Surrogate-model predictions

wurtzite AlN (space group P6_3mc), (Na_Al–N_i) defect complex
functional: surrogate HSE06
remark: shallow levels aren't counted
(0/-) defect level above the top of the valence band: 1.83 eV

4H-SiC, (F_Si–Si_C) defect complex
functional: ML-HSE06
remark: shallow levels aren't counted
(+/0) defect level above the top of the valence band: 1.88 eV

HfZrO4 (space group Pc), (Mg_Hf–W_Zr) defect complex, atomically ordered alloy
functional: surrogate HSE06
remark: shallow levels aren't counted
(-/2-) defect level above the top of the valence band: 3.94 eV

sapphire (Al2O3), (Fe_Al–La_Al) defect complex
functional: surrogate HSE06
remark: shallow levels aren't counted
(2+/+) defect level above the top of the valence band: 0.59 eV